Machine-learning estimates, not calculations

1. monoclinic HfO2, N at an interstitial site paired with Ag substituting for Hf at nearest-neighbour distance: ML-estimated HSE06 binding energy at E_F = the conduction band's bottom -1.1 eV
2. TiSi2 (space group Fddd), vacancy-mediated F diffusion, C54, on Si's site, paired with a vacancy of Si: ML-r2SCAN kinetic barrier to long-range diffusion 1.08 eV
3. bulk hexagonal BN, first-neighbour pair formed by one O atom in place of a host N atom and interstitial Na: ML-estimated HSE06 (remark: shallow levels aren't counted) depth of the +1/0 level below the CBM 2.26 eV
4. wurtzite AlN (space group P63mc), Si_Al substitutional defect directly beside Se at a site normally held by N: ML-HSE06 pair binding energy at total charge +2 -0.6 eV
5. beta-Si3N4, C on N's site next to Zn on Si's site: ML-predicted HSE06 (remark: shallow levels aren't counted) ε(0/-1) − E_V 1.26 eV
6. bixbyite In2O3, nearest-neighbor pair of Se replacing an O atom and substitutional Ge on the In sublattice: surrogate HSE06 association energy for Ge_In(+1) + Se_O(+4) → Ge_In–Se_O(+5) -0.68 eV
7. diamond, complex of a single Cr interstitial and one N atom in place of a host C atom at nearest-neighbour separation: estimated HSE06 stabilization energy of the pair in N_C(-1) + Cr_i(0) → N_C–Cr_i(-1) 3.47 eV
8. MgO (space group Fm-3m), interstitial carbon diffusion, rock-salt, charge +2: surrogate r2SCAN rate-limiting migration barrier 2.27 eV
9. 4H-SiC (space group P63mc), Sr at a C site next to interstitial Cu: estimated HSE06 energy released by the reaction Sr_C(+2) + Cu_i(+1) → Sr_C–Cu_i(+3) 0.15 eV
10. GaP (space group F-43m), Hf atom at an interstitial site [+3], zinc-blende: surrogate r2SCAN kinetic barrier to long-range diffusion 1.85 eV
11. beta-Ga2O3 (space group C2/m), complex of the gallium vacancy and an oxygen interstitial: ML-predicted HSE06 binding energy of the neutral pair 2.35 eV
12. rutile TiO2 (space group P42/mnm), first-neighbour pair formed by an extra Li atom between lattice sites and the Ga_O substitutional defect: ML-predicted HSE06 (remark: shallow levels aren't counted) CBM-referenced depth of ε(+1/0) 0.93 eV